Surrogate-model predictions

monoclinic Lu2WO6(100) with an α-CdP2(110) overlayer / ML-predicted r2SCAN+rVV10 / work of separation (WoS): 1.2 J m⁻²
Al3Sc(111) on Al-ended AlB2(0001) (aluminium diboride structure) / ML-predicted r2SCAN+rVV10 (remark: this method has passed no lab check, and failed one on pairs that react) / interfacial cleavage energy: 2.2 J m⁻²
Pm-3n W(100) on F-43m BeSe(100) / ML-predicted r2SCAN+rVV10 (remark: this method failed a lab check: work of separation) / work of separation (WoS): 2.6 J m⁻²
chalcopyrite MgGeP2(100) with an oP10-CrB4(100) overlayer / ML-predicted r2SCAN+rVV10 (remark: this method failed a lab check: work of separation) / work of separation (WoS): 2.9 J m⁻²
tetragonal HgCdTe2(112) [zincblende (110)] with a half-Heusler YNiSb(110) overlayer / ML-predicted r2SCAN+rVV10 / work of separation (WoS): 1.7 J m⁻²
cubic C(111) with a c-BN(111)B overlayer / ML-predicted r2SCAN+rVV10 / work of separation (WoS): 5 J m⁻²
hexagonal Mo2GaC(0001) with a hexagonal Hf(10-10) overlayer / ML-predicted r2SCAN+rVV10 / work of separation (WoS): 4.9 J m⁻²
Mg(0001) on YB6(111) (calcium hexaboride structure) / ML-predicted r2SCAN+rVV10 (remark: this method has passed no lab check, and failed one on pairs that react) / interfacial cleavage energy: 1.2 J m⁻²
fcc Ag(100) with an orthorhombic Cu3Sn(001) overlayer / ML-predicted r2SCAN+rVV10 / work of separation (WoS): 1.8 J m⁻²
Pm-3m RuAl(100) on P213 CoSi(100) / ML-predicted r2SCAN+rVV10 / work of separation (WoS): 5.1 J m⁻²
rhombohedral MgPSe3(0001) with a hexagonal HfB2(0001) overlayer / ML-predicted r2SCAN+rVV10 (remark: this method failed a lab check: work of separation) / work of separation (WoS): 3.4 J m⁻²
tetragonal BaO2(110) with a rhombohedral Ga3PO7(11-20) overlayer / ML-predicted r2SCAN+rVV10 / work of separation (WoS): 1.4 J m⁻²
rock salt-type NaCl(110) with a Sn(100) overlayer / ML-predicted r2SCAN+rVV10 (remark: this method failed a lab check: a work of adhesion's change between two substrates) / interfacial cleavage energy: 0.3 J m⁻²
orthorhombic CaZrO3(100) with a fcc Pd(100) overlayer / ML-predicted r2SCAN+rVV10 (remark: this method failed a lab check: work of separation) / work of separation (WoS): 1.6 J m⁻²
mullite-type Bi2Al4O9(010) with an orthorhombic CaZrO3(001) overlayer / ML-predicted r2SCAN+rVV10 / work of separation (WoS): 0.5 J m⁻²
orthorhombic SrN6(001) with a TaN(10-10) [P-6m2] overlayer / ML-predicted r2SCAN+rVV10 (remark: this method failed a lab check: work of separation) / work of separation (WoS): 0.6 J m⁻²
hexagonal PtSb(10-10) with a cubic Ca(100) overlayer / ML-predicted r2SCAN+rVV10 / work of separation (WoS): 2 J m⁻²
rhombohedral AlF3(10-11) with a hexagonal CuS(0001) overlayer / ML-predicted r2SCAN+rVV10 (remark: this method failed a lab check: work of separation) / work of separation (WoS): 0.4 J m⁻²
Ga2O3(11−20) (corundum type) with a Cu3Au(111) overlayer / ML-predicted r2SCAN+rVV10 (remark: this method failed a lab check: a work of adhesion's change between two substrates) / interfacial cleavage energy: 1.2 J m⁻²
tetragonal TiAl(001) with a tetragonal HfSiS(001) overlayer / ML-predicted r2SCAN+rVV10 / work of separation (WoS): 2.8 J m⁻²
I4/m Ba2CaWO6(001) on Pnma SrHfO3(101) / ML-predicted r2SCAN+rVV10 / work of separation (WoS): 2.7 J m⁻²
hcp Lu(10-10) with an orthorhombic Pt2Ge3(001) overlayer / ML-predicted r2SCAN+rVV10 / work of separation (WoS): 4.1 J m⁻²
wolframite-type InTaO4(010) with an Al(111) overlayer / ML-predicted r2SCAN+rVV10 (remark: this method failed a lab check: a work of adhesion's change between two substrates) / interfacial cleavage energy: 1.7 J m⁻²
β′-NbRu(111) with a cubic ZrRh3(100) overlayer / ML-predicted r2SCAN+rVV10 / work of separation (WoS): 5 J m⁻²
trigonal MgO2H2(0001) with a trigonal MgCl2(0001) overlayer / ML-predicted r2SCAN+rVV10 / work of separation (WoS): 0.2 J m⁻²
cubic Cu3TaS4(110) with a fcc Pd(111) overlayer / ML-predicted r2SCAN+rVV10 (remark: this method failed a lab check: work of separation) / work of separation (WoS): 1.4 J m⁻²
cubic NbO(110) with a tetragonal Mo5Ge3(110) overlayer / ML-predicted r2SCAN+rVV10 / work of separation (WoS): 2.3 J m⁻²
trigonal Nd2O2Se(01-11) with a perovskite GdScO3(001) overlayer / ML-predicted r2SCAN+rVV10 / work of separation (WoS): 1.3 J m⁻²
Sr-ended orthorhombic perovskite-type SrZrO3(010) with a Nb(110) overlayer / ML-predicted r2SCAN+rVV10 (remark: this method failed a lab check: a work of adhesion's change between two substrates) / interfacial cleavage energy: 1.3 J m⁻²
monoclinic TaSb2(10-1) with a body-centered tetragonal In(110) overlayer / ML-predicted r2SCAN+rVV10 / work of separation (WoS): 1.2 J m⁻²
cubic PbS(100) with a tetragonal FePd(101) overlayer / ML-predicted r2SCAN+rVV10 (remark: this method failed a lab check: work of separation) / work of separation (WoS): 1.5 J m⁻²
cubic RuAl(111) with a CsCl-type NdHg(110) overlayer / ML-predicted r2SCAN+rVV10 / work of separation (WoS): 3.7 J m⁻²